ML estimates

Within ML-G0W0 with spin-orbit coupling, BaBeO2 (Cm) is found to have a predicted band-gap energy of 5.72 eV.

RaTe₂ (C2/c, #15) was studied in ML-HSE06, where its predicted band-gap energy equals 1.03 eV.

Cs2(TeH)I (P21/m) was studied in ML-G0W0 with spin-orbit coupling, where its predicted band-gap energy equals 4.62 eV.

NaSrLiCeF₈ (Pm, #6) was studied in ML-HSE06, where its predicted band-gap energy equals 4.67 eV.